Machine-learning estimates, not calculations

According to ML-predicted r²SCAN+rVV10, Zr2InN(0001) [P63/mmc] with a Pt2Si(112) [I4/mmm] overlayer has a work of separation of 4.5 J/m².

According to ML-predicted r²SCAN+rVV10, NiSi2(110) [Fm-3m] with a V2GaC(0001) [P63/mmc] overlayer has a work of separation of 4.39 J/m².

At the ML-predicted r²SCAN+rVV10 level, HfMo2(111) [Fd-3m] with a TaIr3(100) [Pm-3m] overlayer shows a work of separation of 6.18 J/m².

At the ML-predicted r²SCAN+rVV10 level, I4/mcm Hf2Ge(101) on Cmcm BaPd(111) shows a work of separation of 1.83 J/m².

According to ML-predicted r²SCAN+rVV10, HgF2(100) [Fm-3m] with a Hf(10-11) [P63/mmc] overlayer (remark: this method failed a lab check: work of separation) has a work of separation of 5.77 J/m².

According to ML-predicted r²SCAN+rVV10, CsS(010) [Immm] with a CaMg2As2(10-11) [P-3m1] overlayer has a work of separation of 0.38 J/m².

According to ML-predicted r²SCAN+rVV10, Ho2O2Se(01-11) [P-3m1] with an YAg(110) [Pm-3m] overlayer (remark: this method failed a lab check: work of separation) has a work of separation of 1.8 J/m².

According to ML-predicted r²SCAN+rVV10, P63/mmc Zr(10-11) on Pnma TiSi(110) has a work of separation of 3.52 J/m².

According to ML-predicted r²SCAN+rVV10, AgAlTe2(110) [I-42d] with a Sb2Te2Se(0001) [R-3m] overlayer has a work of separation of 0.2 J/m².

According to ML-predicted r²SCAN+rVV10, ZrB2(11-20) [P6/mmm] with a HfSi(001) [Pnma] overlayer has a work of separation of 2.86 J/m².

According to ML-predicted r²SCAN+rVV10, LaGa2(0001) [P6/mmm] with a HfSi(001) [Pnma] overlayer has a work of separation of 2.23 J/m².

At the ML-predicted r²SCAN+rVV10 level, MoO2(001) [P42/mnm] with a TiSi2(001) [Cmcm] overlayer shows a work of separation of 2.16 J/m².

At the ML-predicted r²SCAN+rVV10 level, Fm-3m Rb2S(111) on P-3m1 La2O2Se(0001) shows a work of separation of 0.24 J/m².

According to ML-predicted r²SCAN+rVV10, SrTe(100) [Fm-3m] with a TbPO4(110) [I41/amd] overlayer has a work of separation of 0.49 J/m².

According to ML-predicted r²SCAN+rVV10, Tl(10-11) [P63/mmc] with a Ca(111) [Fm-3m] overlayer has a work of separation of 1.39 J/m².

At the ML-predicted r²SCAN+rVV10 level, ZrGe2(010) [Cmcm] with a Cu3Ge(001) [Pmmn] overlayer shows a work of separation of 2.62 J/m².

According to ML-predicted r²SCAN+rVV10, Ti3InN(111) [Pm-3m] with a Na(110) [Im-3m] overlayer has a work of separation of 1.24 J/m².

According to ML-predicted r²SCAN+rVV10, PdSi(101) [Pnma] with an As(0001) [R-3m] overlayer has a work of separation of 1.05 J/m².

At the ML-predicted r²SCAN+rVV10 level, Sm2O2S(01-11) [P-3m1] with a Hf3Ge2(111) [P4/mbm] overlayer (remark: this method failed a lab check: work of separation) shows a work of separation of 1.85 J/m².

At the ML-predicted r²SCAN+rVV10 level, P42/n Nb3Si(100) on Fm-3m Cs2SnCl6(100) (remark: this method failed a lab check: work of separation) shows a work of separation of 0.91 J/m².

At the ML-predicted r²SCAN+rVV10 level, TiSi(210) [Pnma] with a Cu15Si4(100) [I-43d] overlayer shows a work of separation of 2.73 J/m².

According to ML-predicted r²SCAN+rVV10, HfRu(110) [Pm-3m] with an Y4C5(110) [Pbam] overlayer has a work of separation of 2.67 J/m².

At the ML-predicted r²SCAN+rVV10 level, Ti2O3(11-20) [R-3c] with a Cu(111) [Fm-3m] overlayer shows a work of separation of 1.48 J/m².

At the ML-predicted r²SCAN+rVV10 level, P4/mbm YB4(100) on Pm-3m ScPt(111) shows a work of separation of 2.74 J/m².

According to ML-predicted r²SCAN+rVV10, ScRh3(100) [Pm-3m] with a Ta5Ge3(110) [I4/mcm] overlayer has a work of separation of 5.46 J/m².

According to ML-predicted r²SCAN+rVV10, LaCd(100) [Pm-3m] with a NdPt2(100) [Fd-3m] overlayer has a work of separation of 3.13 J/m².

According to ML-predicted r²SCAN+rVV10, Co(0001) bonded to Ti-terminated Ti3SiC2(0001) (remark: this method has passed no lab check, and failed one on pairs that react) has a work of separation of 4.85 J/m².

According to ML-predicted r²SCAN+rVV10, TiAlN2(001) [P4/mmm] [rock salt (100)] with a Co(111) [Fm-3m] overlayer has a work of separation of 2.96 J/m².

According to ML-predicted r²SCAN+rVV10, Ni2Ge(001) [Pnma] with a TmTl(110) [Pm-3m] overlayer has a work of separation of 3.49 J/m².

At the ML-predicted r²SCAN+rVV10 level, ZnS(100) [F-43m] with a CuCl(110) [F-43m] overlayer shows a work of separation of 0.76 J/m².

According to ML-predicted r²SCAN+rVV10, SrS(100) [Fm-3m] with a Fe(100) [Im-3m] overlayer (remark: this method failed a lab check: work of separation) has a work of separation of 0.86 J/m².

According to ML-predicted r²SCAN+rVV10, KLaTe2(11-20) [R-3m] with a Si(100) [Fd-3m] overlayer has a work of separation of 0.93 J/m².